We used a machine-learned model to estimate what the named method would give for every value below; these are not calculations or measurements. Some random noise has been added.

The pair binding energy that surrogate HSE06 assigns to one H atom in an interstitial position directly beside one C atom in an interstitial position in GeO2 (P3121) (remark: all defects neutral) is 3.8 eV.
For an extra Ag atom between lattice sites with a single Br atom replacing C as its nearest neighbour in 4H-SiC, we find the surrogate HSE06 neutral-pair binding energy (positive when the pair is more stable than its separate neutral parts) to be 0.96 eV.
The entry for SnO2 (P42/mnm) containing the Se_O substitutional defect and the Ni_i defect as nearest neighbours records the surrogate HSE06 pair binding strength (energy by which the neutral pair lies below its separate neutral constituents) as about 0.4 eV.
Question: For an empty Se lattice site paired with Be substituting for Mo at nearest-neighbour distance in monolayer MoSe2, what is the binding energy (drop in energy from two distant neutral defects to one neutral pair) in surrogate HSE06? Answer: 2.72 eV.
Our surrogate HSE06 estimate of the association energy (energy released on pairing, with all species neutral) for interstitial W and Au substituting for Sn in adjacent positions in the rutile SnO2 lattice is 4.1 eV.
For reference, the surrogate HSE06 defect-defect binding energy for the Te vacancy immediately neighbouring one Sb atom in place of a host Te atom in zinc-blende CdTe (remark: all defects neutral) is 1.5 eV.
In the case of TiO2 (I41/amd) containing Fe at a site normally held by Ti and an interstitial Al atom as nearest neighbours, the pair dissociation energy (energy needed to split the neutral pair into isolated neutral defects) from surrogate HSE06 is 3.7 eV.
Checked the surrogate HSE06 neutral complex binding energy for a pair of adjacent defects in anatase TiO2 comprising an interstitial Co atom and interstitial C and got about 2.13 eV.
